ML-r2SCAN shifted to the HSE06 gap predicts that Pm2TmFeO6 (space group C2/c) has a direct absorption edge (α = 1 μm⁻¹) of 3.90 eV.

ML-DFT-r2SCAN predicts that ZnCrNiGa (space group F-43m) has an interband part of Im ε(ω) at a photon energy of 1 eV of 13.1.

ML-DFT-r2SCAN predicts that AuCoMn2 (space group P4/nmm, tetragonal) has a minimum principal-axis bare plasma energy ħω_p,min of 2.61 eV.

ML-DFT-r2SCAN gives SnHg2F8 (space group I-42m) a m*_DOS,h of 10.2 m_e.